ML-r²SCAN gives HfZrO4(010) in Cmmm an ionisation energy of 7.50 eV.